Estimates for ideal, clean interfaces

We ran surrogate r²SCAN+rVV10 on the NaAlF4(010)/BiNbO4(010) interface and found that its work of separation is 0.41 J/m².

When the Ir(110)/MgCl2(0001) interface is calculated with surrogate r²SCAN+rVV10 (remark: this method failed a lab check: work of separation), the work of separation is 0.36 J/m².

We ran surrogate r²SCAN+rVV10 on the TiH2(101)/Mg2PN3(100) interface (remark: this method failed a lab check: work of separation) and found that its work of separation is 1.25 J/m².

We ran surrogate r²SCAN+rVV10 on the LaRh2(110)/BaHBr(001) interface (remark: this method failed a lab check: work of separation) and found that its work of separation is 0.65 J/m².

When the NdPt2(110)/VIr3(110) interface is calculated with surrogate r²SCAN+rVV10, the work of separation is 4.52 J/m².

When the CdTe(100)/HfPdSn(100) interface is calculated with surrogate r²SCAN+rVV10, the work of separation is 1.85 J/m².

When the CuTe(001)/HgCdO2(100) interface is calculated with surrogate r²SCAN+rVV10 (remark: this method failed a lab check: work of separation), the work of separation is 0.4 J/m².

When the HfTe2(0001)/bcc W(111) interface is calculated with surrogate r²SCAN+rVV10, the work of separation is 1.55 J/m².

When Cmcm NiB(111) on Pnma GeSe(100) is calculated with surrogate r²SCAN+rVV10 (remark: this method failed a lab check: work of separation), the work of separation is 0.65 J/m².

We ran surrogate r²SCAN+rVV10 on the In(101)/Tm2O2S(0001) interface (remark: this method failed a lab check: work of separation) and found that its work of separation is 0.87 J/m².

We ran surrogate r²SCAN+rVV10 on the MoP(10-11)/Ag(111) interface and found that its work of separation is 2.39 J/m².

When NiAl(110) on CuAl2-structured Ta2Si(101) is calculated with surrogate r²SCAN+rVV10 (remark: this method has passed no lab check, and failed one on pairs that react), the work of separation is 3.62 J/m².